Pt₃Tl [P6₃/mmc]
functional: ML-r2SCAN, quasi-harmonic to first order
mean linear thermal expansion at 300 K by r2SCAN: 13 10⁻⁶/K

Sn on H-terminated diamond(111)
functional: ML-r2SCAN
interface energy: -0.5 J/m²

Ru(0001) on HfSiO4(101) (zircon structure)
functional: ML-r2SCAN+rVV10 with HSE06 band edges
electron barrier: 3.8 eV

LaPd₄Ge(010) surface [Cmmm]
functional: ML-r2SCAN
adsorption energy of O by r2SCAN: -1.5 eV

β-Al₁.₂₅In₀.₂₅Ga₀.₅O₃/β-Al₀.₇₅Ga₁.₂₅O₃ on a (010) β-Al₀.₅Ga₁.₅O₃ substrate
functional: an ML model of a dielectric-dependent hybrid+SOC
remark: this method failed a lab check
electron barrier from the first layer into the second: 0.1 eV

In(101)/CuAlO₂(01−12) stack
functional: ML-r2SCAN+rVV10
remark: this method failed a lab check
work of separation: 0.7 J/m²

NbI2Cl2 [Immm]
functional: ML-r2SCAN
hole mass: 7 m_e

VTe₄O₁₂(010) surface [P1]
functional: an ML model of the study of adsorption in HSE06 (starting from r2SCAN's structures)
adsorption energy of S by HSE06: 1.0 eV

TaNb6CoP2N3 [Pmm2], neutral Co vacancy, Co-rich
functional: ML-r2SCAN
formation energy: 0.7 eV

film of Zr₂Si on AlN(10-10)
functional: ML-r2SCAN with HSE06 band edges
remark: this method failed a lab check
electron barrier: 2.4 eV

Sc₂TeS₂ [Immm], neutral vacancy on the S sublattice, S-rich limit
functional: ML-r2SCAN
formation energy: 4.2 eV

Sr₂YTe₃ [C2/m]
functional: ML-HSE06
predicted band gap: 0.0 eV

Ag2MgSeBr2 [C2]
functional: ML-r2SCAN+rVV10
mean electron effective mass: 0.27 m_e

CaSbF₅(011) surface [Pbcm], from the bulk band edges
functional: ML-HSE06
ionization energy: 7.8 eV

(HfO₂)₀.₇₅(GeO₂)₀.₂₅ glass
functional: ML-r2SCAN+rVV10
remark: a learned potential made the glass
density: 8.1 g/cm³

C₂₄H₂₀I₂N₄ [P-1]
functional: ML-r2SCAN+rVV10
hole mass: 6 m_e

Rb₂Ta₁₅O₃₂ [P-1]
functional: ML-r2SCAN
predicted band gap: 0.0 eV

Hf [P6₃/mmc], dilute Ge impurity
functional: ML-r2SCAN
heat of solution from its element: -0.6 eV

Ni₄S [P-42₁c], single Ni ↔ S site swap, charge: 0
functional: ML-r2SCAN
energy to exchange two nearby atoms: 2.4 eV

Cu2Si2As2SeS [Pm]
functional: ML-r2SCAN
hole mass: 0.4 m_e

CaHf₂Ga [R-3m]
functional: ML-r2SCAN
plasma frequency: 3.0 eV

Pt₃Cd/a-ZrO₂
functional: ML-r2SCAN
remark: a learned potential made the glass
unrelaxed work of separation: 1.3 J/m²

CuMgInTe3 [C2221], temperature: 300
functional: ML-r2SCAN
mean lattice thermal conductivity with one isotope of each element at 300 K by the Boltzmann equation in r2SCAN: 7 W/(m K)

Zr(0001)/Ta₂O₅(100) stack
functional: ML-r2SCAN+rVV10 with HSE06 band edges
electron barrier: 0.7 eV

stannite Cu₂CdGeS₄(001) surface
functional: ML-r2SCAN+rVV10
ionization energy: 5.1 eV

Be₃Zn₈CuO₁₂ [I4₁md]
functional: ML-HSE06
predicted band gap: 2.9 eV

Ag₄Rh₃Au(112) surface [I4/mmm]
functional: ML-r2SCAN
work function: 4.6 eV

monolayer MoSSe (S side down) on VTe2
functional: ML-r2SCAN+rVV10 with HSE06 band edges
remark: this method failed a lab check
electron barrier: 0.5 eV

NpZn₃As₃ [R-3]
functional: ML-r2SCAN+rVV10
mean linear thermal expansion at 300 K: 12 ppm/K

YScAl₂N₄ [Cc], neutral vacancy on the Al sublattice, Al-rich limit
functional: ML-r2SCAN
formation energy: 7.4 eV

KMg₂ReN₄ [Pmn2₁]
functional: ML-evGW0
predicted band gap: 4.5 eV

amorphous Hf52Sc48 oxide
functional: ML-r2SCAN+rVV10
remark: a learned potential made the glass
density: 7.1 g/cm³